Machine-learning estimates, not calculations

ferroelectric orthorhombic HfO2, Cu–Cr complex (Cu(i)–Cr(i)); surrogate HSE06 (remark: shallow levels aren't counted); (4−/3−) thermodynamic transition level above the valence band edge: 6.07 eV
2H-MoS2 [P63/mmc, #194], Fe–Ta complex (Fe(i)–Ta(Mo)); surrogate HSE06 (remark: shallow levels aren't counted); (0/1+) thermodynamic transition level above the valence band edge: 0.84 eV
ordered Hf0.5Zr0.5O2 [Pc, #7], In–Al complex (In(Zr)–Al(Hf)), an ordered alloy; estimated HSE06 (remark: shallow levels aren't counted); (0/1+) thermodynamic transition level above the valence band edge: 0.53 eV
InGaZnO4 [P2/m, #10], O–K complex (O(i)–K(Ga)), an ordered alloy; ML-estimated HSE06 (remark: shallow levels aren't counted); (2−/1−) thermodynamic transition level above the valence band edge: 1.88 eV
sapphire (Al2O3), Be–C complex (Be(i)–C(O)); surrogate HSE06 (remark: shallow levels aren't counted); (6+/8+) thermodynamic transition level above the valence band edge: 0.65 eV
Si2N2O [Cmc21], F on O's site next to Ge on Si's site; ML-estimated HSE06 (remark: shallow levels aren't counted); (3−/1−) thermodynamic transition level above the valence band edge: 6.18 eV
diamond cubic Si, F–Cu complex (F(i)–Cu(i)); surrogate HSE06 (remark: shallow levels aren't counted); (0/2+) thermodynamic transition level above the valence band edge: 0.27 eV
4H-SiC, vacancy–Hf complex (Vac(Si)–Hf(C)); surrogate HSE06 (remark: shallow levels aren't counted); (1+/2+) thermodynamic transition level above the valence band edge: 0.76 eV
beta-Ga2O3 [C2/m], vacancy of O next to interstitial Co; ML-predicted HSE06 (remark: shallow levels aren't counted); (2+/3+) thermodynamic transition level above the valence band edge: 2.09 eV
wurtzite AlN, Fe–Ta complex (Fe(i)–Ta(Al)); estimated HSE06 (remark: shallow levels aren't counted); (1−/0) thermodynamic transition level above the valence band edge: 5.28 eV
zinc-blende ZnS [F-43m], As on Zn's site next to P on Zn's site; ML-predicted HSE06 (remark: shallow levels aren't counted); (2−/0) thermodynamic transition level above the valence band edge: 2.7 eV
cuprite (Cu2O), Si–Cd complex (Si(O)–Cd(Cu)); surrogate HSE06 (remark: shallow levels aren't counted); (0/1+) thermodynamic transition level above the valence band edge: 1.54 eV
wurtzite GaN [P63mc, #186], O–vacancy complex (O(i)–Vac(Ga)); surrogate HSE06 (remark: shallow levels aren't counted); (2−/1−) thermodynamic transition level above the valence band edge: 2.36 eV
beta-Si3N4, Re–Ge complex (Re(Si)–Ge(Si)); ML-HSE06 (remark: shallow levels aren't counted); (0/1+) thermodynamic transition level above the valence band edge: 2.84 eV